ML-r2SCAN meta-GGA predicts that HfFe2Si2 (I4/mmm) has a vibrational free energy (100 K) of 45 meV/atom.
ML-r2SCAN meta-GGA predicts that AgNbO3 (P21) has a vibrational free energy (100 K) of 53 meV/atom.
ML-r2SCAN meta-GGA predicts that tetragonal potassium perruthenate (No. 88) has a vibrational free energy (100 K) of 56 meV/atom.
ML-r2SCAN meta-GGA gives trigonal KCdMg2(BO3)2F (No. 163) a vibrational free energy (100 K) of 84 meV/atom.
ML-r2SCAN meta-GGA predicts that tetragonal Mg3Rh2Ge3O12 (No. 87) has a vibrational free energy (100 K) of 74 meV/atom.
ML-r2SCAN meta-GGA predicts that monoclinic TlBa2RuO6 (No. 12) has a vibrational free energy (100 K) of 46 meV/atom.
ML-r²SCAN+rVV10 predicts that Rb2Ge2S5 (C2/c) has a vibrational free energy (100 K) of 29 meV/atom.
ML-r2SCAN meta-GGA predicts that Y2CuSi4O12 (P-1) has a vibrational free energy (100 K) of 87 meV/atom.
ML-r²SCAN+U predicts that monoclinic Lu2Mn3V3O13 (No. 10) has a vibrational free energy (100 K) of 64 meV/atom.
ML-r2SCAN meta-GGA gives Li3Ag8F12 (P-1) a vibrational free energy (100 K) of 32 meV/atom.
ML-r²SCAN+rVV10 gives rhombohedral ordered ZnTe0.25S0.75 (No. 160) a vibrational free energy (100 K) of 30 meV/atom.
ML-r2SCAN meta-GGA gives Ca8Hf9Sn2S26O4 (R32) a vibrational free energy (100 K) of 37 meV/atom.
ML-r2SCAN meta-GGA predicts that monoclinic Ca3GaAs3 (No. 14) has a vibrational free energy (100 K) of 24 meV/atom.
ML-r²SCAN+rVV10 gives monoclinic BaSr3La4Cu4Te8Se4 (No. 7) a vibrational free energy (100 K) of 11 meV/atom.
ML-r2SCAN meta-GGA gives Nb7Ag2Ge3O18 (P1) a vibrational free energy (100 K) of 61 meV/atom.
ML-r²SCAN+rVV10 predicts that RaGaSb (P3m1) has a vibrational free energy (100 K) of 8 meV/atom.
ML-r²SCAN+rVV10 predicts that tetragonal Ga4Hg2As5P3 (No. 121) has a vibrational free energy (100 K) of 28 meV/atom.
ML-r2SCAN meta-GGA gives orthorhombic SrPr2O4 (No. 63) a vibrational free energy (100 K) of 43 meV/atom.
ML-r²SCAN+U predicts that triclinic GdInNi2O5 (No. 1) has a vibrational free energy (100 K) of 57 meV/atom.
ML-r²SCAN+U gives tetragonal BMnTeO6 (No. 102) a vibrational free energy (100 K) of 89 meV/atom.
ML-r2SCAN meta-GGA predicts that triclinic Bi2TeRh2SeO12 (No. 2) has a vibrational free energy (100 K) of 65 meV/atom.
ML-r2SCAN meta-GGA gives Zn4Cu2O (Fd-3m) a vibrational free energy (100 K) of 29 meV/atom.
ML-r2SCAN meta-GGA gives triclinic Ca6V8Sn3Po2Ge3Te18 (No. 2) a vibrational free energy (100 K) of 16 meV/atom.
ML-r²SCAN+U predicts that monoclinic SrPdGe2O6 (No. 15) has a vibrational free energy (100 K) of 66 meV/atom.